Estimates for ideal, clean interfaces

YGa2(10-11) on top of rubidium auride oxide (100) by ML-predicted r2SCAN+rVV10 (remark: this method failed a lab check: work of separation) → work of separation 0.92 J/m²
YbHg(110) on top of molybdenum digermanide (001) by ML-predicted r2SCAN+rVV10 → work of separation 2.39 J/m²
zirconium monosulfide (001) on top of LiAlGe(110) by ML-predicted r2SCAN+rVV10 (remark: this method failed a lab check: work of separation) → work of separation 0.52 J/m²
iron(110) on polar orthorhombic hafnia-type hafnium oxide (110) by ML-predicted r2SCAN+rVV10 (remark: this method failed a lab check: a work of adhesion's change between two substrates) → work of separation 2.2 J/m²
Y(0001) on HfO2(001) (tetragonal zirconia structure) by ML-predicted r2SCAN+rVV10 (remark: this method failed a lab check: a work of adhesion's change between two substrates) → work of separation 2.2 J/m²
tantalum hemicarbide (01-11) on top of nickel nitride (10-11) by ML-predicted r2SCAN+rVV10 → work of separation 4.55 J/m²
scandium trialuminide (100) on top of xenon(100) by ML-predicted r2SCAN+rVV10 (remark: this method failed a lab check: work of separation) → work of separation 0.17 J/m²
magnesium tungstate (11-1) on top of silver gallium sulfide (101) by ML-predicted r2SCAN+rVV10 → work of separation 0.46 J/m²
Mg(0001) on TaN(10−10) (tungsten carbide structure) by ML-predicted r2SCAN+rVV10 (remark: this method has passed no lab check, and failed one on pairs that react) → work of separation 1.89 J/m²
lead telluride (110) on top of lanthanum gallate (001) by ML-predicted r2SCAN+rVV10 → work of separation 0.6 J/m²
TiIr3(100) on top of ruthenium dioxide (110) by ML-predicted r2SCAN+rVV10 → work of separation 3.89 J/m²
P41212 SiO2(101) on Fd-3m C(111) by ML-predicted r2SCAN+rVV10 → work of separation 2.45 J/m²
Ti5Se4(110) on top of Nb5N6(10-12) by ML-predicted r2SCAN+rVV10 → work of separation 1.71 J/m²
body-centered cubic tungsten(110) on top of thorium tetrachloride (101) by ML-predicted r2SCAN+rVV10 (remark: this method failed a lab check: work of separation) → work of separation 0.7 J/m²
diiron boride (001) on top of zirconium carbide (100) by ML-predicted r2SCAN+rVV10 → work of separation 3.33 J/m²
titanium monoxide (001) on top of SrMg(110) by ML-predicted r2SCAN+rVV10 → work of separation 1.75 J/m²